Approximate values from a learned model.

When I on O's site in HfTh3O8 [P1] is calculated with ML-HSE06 (remark: further charges may be stable), the donor level (+/0) above Ev is 4.84 eV.

We ran ML-r2SCAN on W3Y deposited on amorphous ZrO2 (remark: a learned potential made the glass; this method failed a lab check) and found that its eWF is 3.59 eV.

We ran ML-r2SCAN on AuBe4Hf [R-3m] and found that its bulk modulus K is 147 GPa.

We ran ML-r2SCAN+rVV10 with HSE06 band edges on Ce(001)/LaAlO3(10−14) and found that its Ec − EF at the interface is 0.83 eV.

When the Bi_N defect in rhombohedral Ga3O3N [R-3m, rhombohedral] is calculated with ML-HSE06 (remark: further charges may be stable), the donor level (+/0) above Ev is 2.34 eV.

We ran an ML model of a dielectric-dependent hybrid+SOC on the interface of β-Al0.5In0.25Ga1.25O3 with β-In0.5Al1.5O3 on β-Lu2O3(001) (remark: this method failed a lab check) and found that its CBM of β-Al1.5In0.5O3 relative to β-Al0.5In0.25Ga1.25O3 is 0.64 eV.

We ran ML-r2SCAN+rVV10 on a-S53Se40Ge7 (remark: a learned potential made the glass) and found that its Young's modulus is 10.6 GPa.

We ran ML-r2SCAN on the (001) surface of MgGe2O5 [P-1] (from the bulk band edges) and found that its valence band maximum below the vacuum level is 7.69 eV.

When Ni4B3 on GaN(0001) is calculated with ML-r2SCAN, the interfacial energy is 1.76 J m-2.

When orthorhombic CrCo2Ir [Cmmm, orthorhombic] is calculated with ML-LDA, the E_f is -0.07 eV/atom.

We ran ML-r2SCAN+U on the V_O (q = 0) defect in cubic Sr6NpCrMo2W2O18 [Fm-3m, cubic] (O-rich) and found that its defect formation enthalpy ΔHf is 5.73 eV.

When orthorhombic KBeScTe3 [Cmcm, orthorhombic] is calculated with ML-r2SCAN+rVV10 (remark: without LO-TO splitting), the highest-frequency Γ mode without LO–TO splitting is 470 cm-1.